Output of a DFT surrogate for real and hypothetical materials.

Sb₆TeO₁₂ (#148), Sb and Te on each other's sites, charge: 0
functional: ML-r2SCAN
energy to exchange two nearby atoms: 0.26 eV

Zr2AlGe (Amm2), Ge and Zr on each other's sites, charge: 0
functional: ML-r2SCAN
energy to exchange two nearby atoms: 4.41 eV

RhCaSrP (#38), Ca and P on each other's sites, charge: 0
functional: ML-r2SCAN
energy to exchange two nearby atoms: 3.41 eV

Zn₈Fe₄Hf (#139), Hf and Fe on each other's sites, charge: 0
functional: ML-r2SCAN
energy to exchange two nearby atoms: 0.98 eV

Pt₇InYSe₂₁ (#128), Pt and Se on each other's sites, charge: 0
functional: ML-r2SCAN
energy to exchange two nearby atoms: 1.87 eV

indium(II) sulfide (#166), In and S on each other's sites, charge: 0
functional: ML-r2SCAN+rVV10
energy to exchange two nearby atoms: 4.54 eV

Cu3Ge2Nb2O12 (C2/m), Cu and Ge on each other's sites, charge: 0
functional: ML-r2SCAN
energy to exchange two nearby atoms: 1.26 eV

La3F4Zn4 (Immm), F and Zn on each other's sites, charge: 0
functional: ML-r2SCAN
energy to exchange two nearby atoms: 1.12 eV